Rough figures, taken from calculations and perturbed at random

When N on B's site next to Si on B's site in h-BN in P63/mmc is calculated with approximate HSE06 (remark: N_B(+2) may not be converged), the binding energy (positive if they attract) (Fermi level at the valence band's top) is -1.32 eV.
When the C-Ge pair (Cᵢ–Ge_C) in diamond (C) is calculated with approximate HSE06 (remark: Ge_C–C_i(-2) may not be converged), the binding energy (positive if they attract) (Ge_C(0) + C_i(-2) → Ge_C–C_i(-2)) is 2.75 eV.